Machine-learning estimates, not calculations

| Compound | Space group | Case | Functional | Remark | Result |
|---|---|---|---|---|---|
| m-hafnium oxide | - | nearest-neighbor Be$_{\mathrm{Hf}}$–O$_{\mathrm{i}}$ pair | ML-HSE06 | - | binding energy of the complex ((Be$_{\mathrm{Hf}}$-O$_{\mathrm{i}}$)′ from Be$_{\mathrm{Hf}}$′ + O$_{\mathrm{i}}^{×}$, > 0 is attractive) 1.49 eV |
| aluminum nitride | - | nearest-neighbor B$_{\mathrm{Al}}$–Sn$_{\mathrm{Al}}$ pair | ML-predicted HSE06 | shallow levels aren't counted | transition level ε(+1/-1) measured from the VBM 4.27 eV |
| α-quartz SiO2 | P3221 | B on Si's site next to Lu on Si's site | ML-predicted HSE06 | shallow levels aren't counted | transition level ε(0/-1) measured from the VBM 2.24 eV |
| silicon | - | nearest-neighbor In$_{\mathrm{Si}}$–Cl$_{\mathrm{i}}$ pair | ML-HSE06 | - | binding energy of the complex (neutral pair from neutral constituents, > 0 is attractive) 1.66 eV |
| 3C-silicon carbide | #216 | nearest-neighbor Au$_{\mathrm{Si}}$–N$_{\mathrm{i}}$ pair | surrogate HSE06 | - | binding energy of the complex ((Au$_{\mathrm{Si}}$-N$_{\mathrm{i}}$)′ from Au$_{\mathrm{Si}}$′ + N$_{\mathrm{i}}^{×}$, > 0 is attractive) 1.65 eV |
| tetragonal zirconia | - | As$_{\mathrm{i}}$ migration, q = +5 | ML-estimated r2SCAN | - | migration barrier 2.66 eV |
| alpha-Al2O3 | R-3c | Al on O's site next to a vacancy of O | ML-predicted HSE06 | shallow levels aren't counted | transition level ε(+3/+2) measured from the VBM 3.46 eV |
| hexagonal lanthanum oxide | - | vacancy-assisted diffusion of substitutional I on O sites, q = +1 | estimated r2SCAN | - | migration barrier 2.96 eV |